A fitted model's guesses for materials that may not exist

formula, space group, functional, remark, result
interface between ZrW2 and Ge (110), -, ML-r²SCAN, -, interfacial energy 0.14 J m-2
GaSb/AlAs0.9375P0.0625 on GaAs(001), -, ML-HSE06 + spin-orbit coupling, this method failed a lab check, CBO (second layer relative to the first layer) -0.11 eV
interface between YGa and AlN (000-1), -, ML-r2SCAN with HSE06 band edges, this method failed a lab check, n-type Schottky barrier 2.32 eV
HfTaAlGe, Pmma, ML-r²SCAN, -, unscreened plasma frequency 3.93 eV